Estimated by a model fitted to DFT

ML-r²SCAN+rVV10 gives Nd2O2Se(0001) on a MgO(100) substrate a work of separation of 0.83 J/m².
ML-r²SCAN+rVV10 predicts that TiSi2(010) [Cmcm] on a CoAl2O4(100) substrate (remark: this method failed a lab check: work of separation) has a work of separation of 2.27 J/m².
ML-r²SCAN+rVV10 predicts that RuAl(110) on a LiGa(111) substrate has a work of separation of 2.54 J/m².
ML-r²SCAN+rVV10 predicts that ThGe(100) on a Ru(0001) substrate has a work of separation of 3.45 J/m².
ML-r²SCAN+rVV10 gives TlBr(110) on a BaPdS2(110) substrate a work of separation of 0.49 J/m².
ML-r²SCAN+rVV10 predicts that NiMnSb(110) on a SrAgP(10-10) substrate (remark: this method failed a lab check: work of separation) has a work of separation of 1.1 J/m².
ML-r²SCAN+rVV10 gives PbTe(111) on a RbHoS2(10-14) substrate a work of separation of 0.42 J/m².
ML-r²SCAN+rVV10 predicts that RuSi(100) on a ThO2(111) substrate has a work of separation of 1.4 J/m².
ML-r²SCAN+rVV10 predicts that RuAl(100) on a Fe3C(010) substrate has a work of separation of 5.4 J/m².
ML-r²SCAN+rVV10 gives Li(110) on a Cu(110) substrate a work of separation of 2.21 J/m².
ML-r²SCAN+rVV10 gives NiSb(10-10) on a Ni3B(001) substrate a work of separation of 2.97 J/m².
ML-r²SCAN+rVV10 gives TiSb2(101) on a Ta3B2(110) substrate a work of separation of 3.52 J/m².
ML-r²SCAN+rVV10 gives Ni3Ge(110) on an IrO2(101) substrate a work of separation of 3.2 J/m².
ML-r²SCAN+rVV10 predicts that P2/c MgWO4(010) on Pmc21 AlGaN2(010) [wurtzite (10-10)] has a work of separation of 1.62 J/m².
ML-r²SCAN+rVV10 gives As(0001) on a PdSi(101) substrate a work of separation of 1.05 J/m².
ML-r²SCAN+rVV10 predicts that PrOI(001) on a Ge(111) substrate has a work of separation of 0.24 J/m².